Machine-learning estimates, not calculations

ML-hybrid DFT (HSE06) predicts that carbon at the hafnium position next to lithium at an interstitial site in monoclinic HfO₂ has a binding energy E_b for C_Hf²⁺ + Liᵢ¹⁺ ⇌ (C_Hf-Liᵢ)³⁺ (isolated defects minus complex) of 0.8 eV.